Estimated by a model fitted to DFT

formula	theory	remark	work of separation [J/m²]
CoSi2(111) [Fm-3m]/VNi3(112) [I4/mmm] junction	estimated r2SCAN+rVV10	-	4.2
Fm-3m Co2FeAl(110) on Pm-3m CsPbF3(110)	estimated r2SCAN+rVV10	this method failed a lab check: work of separation	0.76
Pm-3m TmIn3(110) on Pm-3m Rb3AuO(110)	estimated r2SCAN+rVV10	this method failed a lab check: work of separation	0.98
DyH2(110) [Fm-3m]/Pd2Si(10-10) [P-62m] junction	estimated r2SCAN+rVV10	-	2.37
Ag(111) [Fm-3m]/NbPd3(112) [I4/mmm] junction	estimated r2SCAN+rVV10	-	3.07
Ni(001) coating on MoSi2(110)	estimated r2SCAN+rVV10	this method has passed no lab check, and failed one on pairs that react	4.57
ZrGe2(021) [Cmcm]/Ta(110) [Im-3m] junction	estimated r2SCAN+rVV10	-	3.6
I4/mmm TiGa3(001) on R-3m Sr3V2O8(01-12)	estimated r2SCAN+rVV10	this method failed a lab check: work of separation	1.16
Fm-3m HoS(100) on I-42d ZnGeP2(110)	estimated r2SCAN+rVV10	this method failed a lab check: work of separation	1.26
Ga2O3(01-12) [R-3c]/C(110) [Fd-3m] junction	estimated r2SCAN+rVV10	-	2.28
P4/mbm Ta3B2(100) on P4132 Nb3Al2C(100)	estimated r2SCAN+rVV10	-	4.79
R-3m KNdTe2(0001) on Fm-3m Mg2Sn(111)	estimated r2SCAN+rVV10	-	0.49
GaN(10-10) [P6_3mc]/La2O2S(01-11) [P-3m1] junction	estimated r2SCAN+rVV10	-	1.07
MgB2(10-11) [P6/mmm]/MgAl2C2(0001) [P-3m1] junction	estimated r2SCAN+rVV10	this method failed a lab check: work of separation	1.84
Pt(100) [Fm-3m]/Nb2O5(100) [C2/c] junction	estimated r2SCAN+rVV10	this method failed a lab check: work of separation	1.3
GeO2(100) [P4_2/mnm]/CaCl2(010) [Pnnm] junction	estimated r2SCAN+rVV10	-	0.36
CaZrO3(100) [Pnma]/OsSb2(110) [Pnnm] junction	estimated r2SCAN+rVV10	-	0.65
La2O3(110) [Ia-3]/CuGaS2(101) [I-42d] junction	estimated r2SCAN+rVV10	-	1.11
Ni3N(10-11) [P6_322]/Hf(10-10) [P6_3/mmc] junction	estimated r2SCAN+rVV10	-	5.16
Cr3C2(101) [Pnma]/Fe(110) [Im-3m] junction	estimated r2SCAN+rVV10	-	4.89
NiAl(110) on Al-ended Ti2AlN(0001) (211 MAX structure)	estimated r2SCAN+rVV10	this method has passed no lab check, and failed one on pairs that react	2.98
Cmcm YGe3(010) on R-3m RbDyS2(10-11)	estimated r2SCAN+rVV10	this method failed a lab check: work of separation	1.17
V3S(101) [I-42m]/SrPd5(11-21) [P6/mmm] junction	estimated r2SCAN+rVV10	-	3.74
RuAl(110) coating on BiOCl(001)	estimated r2SCAN+rVV10	this method failed a lab check: a work of adhesion's change between two substrates	0.51
F-43m ZnTe(100) on Ia-3 Mg3P2(100)	estimated r2SCAN+rVV10	-	1.04
SrZrO3(100) [Pm-3m]/CaCl2(100) [Pnnm] junction	estimated r2SCAN+rVV10	-	0.8
FePt(101) [P4/mmm]/PtS2(0001) [P-3m1] junction	estimated r2SCAN+rVV10	this method failed a lab check: work of separation	1.52
Ir(001) on Pd2Si(11−21) (Fe2P structure)	estimated r2SCAN+rVV10	this method has passed no lab check, and failed one on pairs that react	4.33
Fm-3m YB12(111) on F-43m BN(111)B	estimated r2SCAN+rVV10	this method failed a lab check: work of separation	4.52
MgB2(10-10) [P6/mmm]/BaTiO3(100) [P4mm] junction	estimated r2SCAN+rVV10	this method failed a lab check: work of separation	2.75
In(101) coating on Mo-terminated Mo3Si(001)	estimated r2SCAN+rVV10	this method has passed no lab check, and failed one on pairs that react	2.47
Cu(001) on TiO2(100) (rutile structure)	estimated r2SCAN+rVV10	this method failed a lab check: a work of adhesion's change between two substrates	0.92